Crystal  Symmetry  Case  Theory  Remark  Result
monoclinic Y2Nb6Ga2Si3  No. 10  -  ML-r²SCAN  without LO-TO splitting  maximum zone-center phonon frequency (no LO-TO splitting) 396 1/cm
orthorhombic TaRhPt4  No. 65  (110) slab  ML-r²SCAN  -  E_surf 2.19 J/m²
hexagonal Ta8H3C2N6  No. 187  -  ML-r²SCAN  -  compression modulus 310 GPa
interface between CuZn(110) and Si3N4(0001) (α-silicon nitride type)  -  -  ML-r2SCAN+rVV10 with HSE06 band edges  -  n-type Schottky barrier 3.96 eV
MgSe  Fm-3m  -  ML-HSEsol  -  E_f -1.44 eV/atom
melt-quenched amorphous Co79B15Si6  -  -  ML-r²SCAN  a learned potential made the glass; the modulus is about 15% above a fully relaxed glass's  tensile modulus 172 GPa
RbTiPo2  C2/c  -  ML-r2SCAN+rVV10  -  hole eff. mass 8.1 m_0
tetragonal Yb2InGe2  No. 127  -  ML-r2SCAN, quasi-harmonic to first order  -  r²SCAN orientation-averaged coefficient of linear thermal expansion at 300 K 15.6 10⁻⁶/K
monoclinic AuSn6O3S2  No. 12  -  ML-r2SCAN+rVV10  -  Drude plasma frequency 3.26 eV
rhombohedral ScTa3O6  No. 167  -  ML-r2SCANh  -  clamped-ion dielectric permittivity ε(∞) 7.18
crystalline Sr3Be/amorphous HfO2 gate stack  -  -  ML-r²SCAN  a learned potential made the glass  unrelaxed work of adhesion 2.76 J/m²
rhombohedral NdTiTe2  No. 166  -  ML-r2SCAN+rVV10  -  shear modulus 31.2 GPa